Cu(Rh) alloy at 800 K by ML-r²SCAN -> ΔG_seg at grain boundaries -0.1 eV
RuAl (110)/SrO (110) by ML-r2SCAN+rVV10 with HSE06 band edges -> electron Schottky barrier 1.5 eV
Cd2ZnTe3 (Cc, No. 9), Co atom occupying a Zn lattice site (CoZn), growth conditions giving the lowest defect formation energy by ML-r2SCAN+rVV10 with HSE06 band edges (remark: further charges may be stable) -> defect formation energy E^f for a mid-gap Fermi level 0.3 eV
LaPd3Ga2 (P6/mmm), (21-32) surface by ML-r²SCAN -> E_vac − EF 3.8 eV